* interface between SbCd and a-HfSiO$_{4}$: ML-r2SCAN (remark: a learned potential made the glass) ideal work of separation with unrelaxed surfaces 0.39 J/m²
* AlRh on amorphous ZrO2 with 7 O/nm² between them: ML-r2SCAN (remark: a learned potential made the glass) ideal work of separation with unrelaxed surfaces 3.88 J/m²
* interface between largely disordered Pt$_{3}$Y and a-HfO$_{2}$: ML-r2SCAN (remark: a learned potential made the glass) ideal work of separation with unrelaxed surfaces 3.09 J/m²
* Zr3Lu on amorphous Al2O3: ML-r2SCAN (remark: a learned potential made the glass) ideal work of separation with unrelaxed surfaces 3.73 J/m²
* interface between crystalline Y$_{3}$AlN$_{4}$ and a-ZrO$_{2}$, interfacial oxygen 7 nm⁻²: ML-r2SCAN (remark: a learned potential made the glass) ideal work of separation with unrelaxed surfaces 3.78 J/m²
* interface between RuNb and a-HfO$_{2}$: ML-r2SCAN (remark: a learned potential made the glass) ideal work of separation with unrelaxed surfaces 2.86 J/m²
* interface between NiBe and a-Al$_{2}$O$_{3}$: ML-r2SCAN (remark: a learned potential made the glass) ideal work of separation with unrelaxed surfaces 2.26 J/m²
* interface between AlPd and a-SiO$_{2}$: ML-r2SCAN (remark: a learned potential made the glass) ideal work of separation with unrelaxed surfaces 0.47 J/m²
* interface between crystalline Ru$_{3}$Sc and a-HfO$_{2}$, interfacial oxygen 2 nm⁻²: ML-r2SCAN (remark: a learned potential made the glass) ideal work of separation with unrelaxed surfaces 3.69 J/m²
* interface between TaRu and a-ZrO$_{2}$: ML-r2SCAN (remark: a learned potential made the glass) ideal work of separation with unrelaxed surfaces 3.26 J/m²
* interface between Mo$_{3}$Ir and a-HfO$_{2}$: ML-r2SCAN (remark: a learned potential made the glass) ideal work of separation with unrelaxed surfaces 2.86 J/m²
* interface between crystalline AlN and a-HfO$_{2}$: ML-r2SCAN (remark: a learned potential made the glass) ideal work of separation with unrelaxed surfaces 2.93 J/m²
* interface between crystalline TaTi and a-Al$_{2}$O$_{3}$: ML-r2SCAN (remark: a learned potential made the glass) ideal work of separation with unrelaxed surfaces 3.86 J/m²
* WNb on amorphous Al2O3: ML-r2SCAN (remark: a learned potential made the glass) ideal work of separation with unrelaxed surfaces 2.72 J/m²
* TcCr on amorphous ZrO2: ML-r2SCAN (remark: a learned potential made the glass) ideal work of separation with unrelaxed surfaces 3.00 J/m²
* interface between crystalline Ir$_{3}$Cu and a-HfO$_{2}$, interfacial oxygen 4.5 nm⁻²: ML-r2SCAN (remark: a learned potential made the glass) ideal work of separation with unrelaxed surfaces 1.80 J/m²
* interface between Hf$_{3}$Ta and a-HfO$_{2}$: ML-r2SCAN (remark: a learned potential made the glass) ideal work of separation with unrelaxed surfaces 3.91 J/m²
* interface between Cu$_{3}$Hf and a-ZrO$_{2}$: ML-r2SCAN (remark: a learned potential made the glass) ideal work of separation with unrelaxed surfaces 2.49 J/m²
* interface between crystalline Hf$_{3}$NbAl$_{4}$ and a-HfO$_{2}$: ML-r2SCAN (remark: a learned potential made the glass) ideal work of separation with unrelaxed surfaces 3.05 J/m²
* crystalline NiW on amorphous Al2O3: ML-r2SCAN (remark: a learned potential made the glass) ideal work of separation with unrelaxed surfaces 2.51 J/m²
* interface between Ni$_{3}$Os and a-SiO$_{2}$: ML-r2SCAN (remark: a learned potential made the glass) ideal work of separation with unrelaxed surfaces 0.75 J/m²
* interface between Al$_{3}$Os and a-HfO$_{2}$, interfacial oxygen 4.5 nm⁻²: ML-r2SCAN (remark: a learned potential made the glass) ideal work of separation with unrelaxed surfaces 3.34 J/m²
* LaSi on amorphous ZrO2: ML-r2SCAN (remark: a learned potential made the glass) ideal work of separation with unrelaxed surfaces 3.13 J/m²
* interface between PbTa and a-ZrO$_{2}$: ML-r2SCAN (remark: a learned potential made the glass) ideal work of separation with unrelaxed surfaces 0.37 J/m²
* interface between Al$_{3}$Cd and a-HfO$_{2}$, interfacial oxygen 7 nm⁻²: ML-r2SCAN (remark: a learned potential made the glass) ideal work of separation with unrelaxed surfaces 3.64 J/m²
* interface between crystalline RuZr and a-HfO$_{2}$, interfacial oxygen 4.5 nm⁻²: ML-r2SCAN (remark: a learned potential made the glass) ideal work of separation with unrelaxed surfaces 3.76 J/m²
* interface between Sr$_{3}$Au and a-ZrO$_{2}$, interfacial oxygen 7 nm⁻²: ML-r2SCAN (remark: a learned potential made the glass) ideal work of separation with unrelaxed surfaces 3.05 J/m²
* interface between crystalline Si$_{3}$CoC$_{4}$ and a-HfO$_{2}$: ML-r2SCAN (remark: a learned potential made the glass) ideal work of separation with unrelaxed surfaces 2.57 J/m²
* interface between PtAg and a-HfO$_{2}$: ML-r2SCAN (remark: a learned potential made the glass) ideal work of separation with unrelaxed surfaces 0.89 J/m²
* interface between CrIr and a-ZrO$_{2}$: ML-r2SCAN (remark: a learned potential made the glass) ideal work of separation with unrelaxed surfaces 2.86 J/m²
* interface between Lu$_{3}$Zn and a-SiO$_{2}$: ML-r2SCAN (remark: a learned potential made the glass) ideal work of separation with unrelaxed surfaces 3.29 J/m²
* interface between TcNi and a-Al$_{2}$O$_{3}$: ML-r2SCAN (remark: a learned potential made the glass) ideal work of separation with unrelaxed surfaces 1.71 J/m²